| formula | space group | theory | electron effective mass m* [m_e] |
|---|---|---|---|
| BaAlF5 | C2/c | ML-r2SCAN | 0.54 |
| Mg$_{14}$ZnMnO$_{16}$ | P4/mmm, #123 | ML-r2SCAN+U | 0.36 |
| LiLa(TiN$_{2}$)$_{2}$ | P2$_{1}$/m, #11 | ML-r2SCAN | 0.57 |
| Fr$_{3}$CsBe$_{2}$Mo$_{2}$O$_{8}$ | P6$_{5}$, #170 | ML-r2SCAN | 6.0 |
| TlHg2AcCu2O7 | P4/mmm | ML-r2SCAN | 0.70 |
| Hg4AgTa3O12 | Im-3m | ML-r2SCAN | 0.30 |
| Ca3USc2P6 | P-1 | ML-HSE06 with spin-orbit coupling where it matters, over all directions | 6.9 |
| YAgRuO4F4 | C2/m | ML-r2SCAN | 5.3 |
| stannic fluoride | P2$_{1}$/c, #14 | ML-r2SCAN+rVV10 | 0.57 |
| Pb5Re3O15Se | P63cm | ML-r2SCAN | 8.4 |
| FrLa$_{2}$AgS$_{4}$ | Cmcm, #63 | ML-r2SCAN+rVV10 | 0.87 |
| Ti$_{9}$MnPtO$_{19}$ | C2/c, #15 | ML-r2SCAN+U+rVV10 | 4.3 |